Estimated by a model fitted to DFT

We ran surrogate hybrid DFT (HSE06) on As on S's site next to Cu on Mo's site in 2H-MoS2 (P63/mmc) and found that its pairing energy (As(S)^0 + Cu(Mo)^-1 ⇌ (As(S)–Cu(Mo))^-1, positive = bound) is 0.93 eV. When the N-Sb pair (N(C)–Sb(C)) in 4H-silicon carbide is calculated with surrogate hybrid DFT (HSE06), the pairing energy (N(C)^+1 + Sb(C)^+1 ⇌ (N(C)–Sb(C))^+2, positive = bound) is -0.24 eV. We ran ML-estimated hybrid DFT (HSE06) on C on S's site next to Si on W's site in 2H-WS2 (P63/mmc) and found that its pairing energy (C(S)^0 + Si(W)^0 ⇌ (C(S)–Si(W))^0, positive = bound) is 0.51 eV. When the La-Re pair (La(Hf)–Re(Hf)) in monoclinic hafnium oxide is calculated with estimated hybrid DFT (HSE06), the pairing energy (La(Hf)^-1 + Re(Hf)^+2 ⇌ (La(Hf)–Re(Hf))^+1, positive = bound) is 0.67 eV. We ran surrogate hybrid DFT (HSE06) on the Te-Na pair (Te(O)–Na(i)) in rutile tin dioxide (No. 136) and found that its pairing energy (neutral defects, positive = bound) is 0.27 eV. We ran ML-hybrid DFT (HSE06) on the N-Ni pair (N(O)–Ni(i)) in θ-alumina (No. 12) and found that its pairing energy (N(O)^-1 + Ni(i)^0 ⇌ (N(O)–Ni(i))^-1, positive = bound) is 0.44 eV. When the Mn-S pair (Mn(Al)–S(N)) in aluminum nitride (AlN) is calculated with ML-predicted hybrid DFT (HSE06), the pairing energy (neutral defects, positive = bound) is 4.03 eV. We ran ML-predicted hybrid DFT (HSE06) on the Mg-Sr pair (Mg(Zn)–Sr(Zn)) in zinc oxide (ZnO) and found that its pairing energy (neutral defects, positive = bound) is -0.01 eV. We ran ML-estimated hybrid DFT (HSE06) on the C-Cl pair (C(i)–Cl(i)) in silicon (Si) and found that its pairing energy (neutral defects, positive = bound) is 2.21 eV. When the As-Ba pair (As(Ge)–Ba(Ge)) in rutile germanium dioxide (No. 136) is calculated with ML-predicted hybrid DFT (HSE06), the pairing energy (neutral defects, positive = bound) is 3.36 eV. When the C-Te pair (C(O)–Te(O)) in hexagonal lanthanum oxide (No. 164) is calculated with ML-estimated hybrid DFT (HSE06), the pairing energy (C(O)^+6 + Te(O)^+2 ⇌ (C(O)–Te(O))^+8, positive = bound) is -0.4 eV. When the Cl-I pair (Cl(O)–I(O)) in monoclinic zirconia (No. 14) is calculated with estimated hybrid DFT (HSE06), the pairing energy (neutral defects, positive = bound) is 0.85 eV. We ran estimated hybrid DFT (HSE06) on the Li-O pair (Li(i)–O(i)) in bixbyite indium oxide (No. 206) and found that its pairing energy (Li(i)^+1 + O(i)^+1 ⇌ (Li(i)–O(i))^+2, positive = bound) is -0.2 eV. When the Ag-Ti pair (Ag(Zr)–Ti(Zr)) in ordered Hf0.5Zr0.5O2 (No. 7) (an ordered alloy) is calculated with ML-estimated hybrid DFT (HSE06), the pairing energy (neutral defects, positive = bound) is 0.35 eV. We ran ML-estimated hybrid DFT (HSE06) on the O-Li pair (O(As)–Li(i)) in gallium arsenide (GaAs) and found that its pairing energy (O(As)^+1 + Li(i)^+1 ⇌ (O(As)–Li(i))^+2, positive = bound) is -0.14 eV. We ran ML-estimated hybrid DFT (HSE06) on the complex formed by the Li interstitial and the vanadium interstitial in germanium (Ge) and found that its pairing energy (Li(i)^+1 + vanadium(i)^0 + e⁻ ⇌ (Li(i)–vanadium(i))^0, positive = bound) is 0.51 eV. When the I-Zn pair (I(O)–Zn(Ga)) in monoclinic gallium oxide is calculated with estimated hybrid DFT (HSE06), the pairing energy (Fermi energy at mid-gap, positive = bound) is 0.94 eV. When the vacancy-Na pair (Vac(N)–Na(i)) in gallium nitride (GaN) is calculated with ML-hybrid DFT (HSE06), the pairing energy (Vac(N)^-1 + Na(i)^+1 ⇌ (Vac(N)–Na(i))^0, positive = bound) is 1.22 eV. When the Ta-K pair (Ta(In)–K(i)) in CuAu-type In0.5Ga0.5As (an ordered alloy) is calculated with ML-predicted hybrid DFT (HSE06), the pairing energy (Ta(In)^0 + K(i)^+1 ⇌ (Ta(In)–K(i))^+1, positive = bound) is 0.16 eV. When the Cl-N pair (Cl(i)–N(i)) in anatase titanium dioxide (No. 141) is calculated with ML-predicted hybrid DFT (HSE06), the pairing energy (neutral defects, positive = bound) is 0.84 eV. We ran ML-estimated hybrid DFT (HSE06) on the N-K pair (N(Ge)–K(i)) in zincblende Si0.5Ge0.5 (No. 216) (an ordered alloy) and found that its pairing energy (N(Ge)^0 + K(i)^+1 ⇌ (N(Ge)–K(i))^+1, positive = bound) is 0.38 eV. We ran ML-hybrid DFT (HSE06) on the Y-vacancy pair (Y(Si)–Vac(Si)) in α-quartz silica (No. 154) and found that its pairing energy (Y(Si)^0 + Vac(Si)^0 ⇌ (Y(Si)–Vac(Si))^0, positive = bound) is 3.55 eV. We ran ML-hybrid DFT (HSE06) on the vacancy-Be pair (Vac(Si)–Be(i)) in disilicon dinitride oxide (Si2N2O) (No. 36) and found that its pairing energy (Vac(Si)^-4 + Be(i)^0 ⇌ (Vac(Si)–Be(i))^-4, positive = bound) is 2.21 eV. When Ti on Sn's site next to interstitial C in α-SnO (P4/nmm) is calculated with ML-predicted hybrid DFT (HSE06), the pairing energy (Ti(Sn)^0 + C(i)^0 ⇌ (Ti(Sn)–C(i))^0, positive = bound) is 0.42 eV. We ran ML-hybrid DFT (HSE06) on the Zr-C pair (Zr(Y)–C(i)) in cubic yttrium oxide (No. 206) and found that its pairing energy (Zr(Y)^0 + C(i)^-2 ⇌ (Zr(Y)–C(i))^-2, positive = bound) is 0.8 eV. We ran estimated hybrid DFT (HSE06) on the Sc-O pair (Sc(Ga)–O(i)) in gallium phosphide (GaP) and found that its pairing energy (Fermi energy at mid-gap, positive = bound) is 0.38 eV. We ran estimated hybrid DFT (HSE06) on the C-Li pair (C(B)–Li(B)) in c-boron nitride and found that its pairing energy (neutral defects, positive = bound) is 5.66 eV. When S on P's site next to interstitial In in zinc-blende InP (F-43m) is calculated with ML-hybrid DFT (HSE06), the pairing energy (S(P)^+1 + In(i)^+1 + e⁻ ⇌ (S(P)–In(i))^+1, positive = bound) is -0.11 eV. We ran ML-hybrid DFT (HSE06) on the Cu-Ga pair (Cu(Ti)–Ga(Sr)) in tetragonal strontium titanate (No. 140) and found that its pairing energy (Fermi energy at mid-gap, positive = bound) is 0.32 eV. When the Al-Na pair (Al(Sc)–Na(i)) in bixbyite scandium oxide is calculated with surrogate hybrid DFT (HSE06), the pairing energy (Al(Sc)^0 + Na(i)^0 ⇌ (Al(Sc)–Na(i))^0, positive = bound) is 0.67 eV.